Q: What does ML-DFT (r2SCAN) give for ZrPtCuIn in P-6m2?
A: The bulk modulus is 150 GPa.